CrZn2Ga (P4/mmm) / ML-DFT-PBEsol / ρ(300 K) 16.7 micro-ohm cm